# Output of a DFT surrogate for materials that may not exist (not simulated directly)

Q: What does ML-r²SCAN give for MgMn4GaC2 in P-6m2?
A: The interband imaginary permittivity ε″ at 0.5 eV is 43.

Q: What does ML-r²SCAN give for ScP in Fm-3m?
A: The interband imaginary permittivity ε″ at 0.5 eV is 0.8.